Rough figures, taken from calculations and perturbed at random.

Density functional theory with approximate r2SCAN puts the barrier to long-range migration in three dimensions for migration of the N interstitial in metallic silver (Ag) (Fm-3m, fcc) at about 0.44 eV.
In the approximate HSE06 description of a substitutional Fe impurity (Ga or In site) at the In0.5Ga0.5P/GaAs(001) interface (1.56×10¹⁴/cm²), the E(Ga site, 1st atomic layer of In0.5Ga0.5P) − E(main interface site) is 0.02 eV.
For a cubic ZrMo2(100)/monoclinic Ni3Sn4(100) junction, the ideal work of separation (W_sep) expected from approximate r2SCAN+rVV10 is about 3.67 J m-2.
Approximate r2SCAN energy of the impurity replacing Ga in the third atomic layer of GaN with respect to the main interface site for Mg in place of Ga or In at the interface of In0.25Ga0.75N on GaN(0001) (2.85×10¹⁴ per cm²): about 0.03 eV.
This section concerns Ga0.5Al0.5Sb/AlSb on a (110) GaSb substrate, whose valence band step from the second layer to the first layer in approximate HSE06+SOC is about 0.26 eV.
At the approximate r2SCAN level, the highest transition state energy for dopant hopping for diffusion of O-site S via O vacancies in gallium sesquioxide (Ga2O3) (C2/m, β-phase, 2+ charge state) is 1.4 eV.
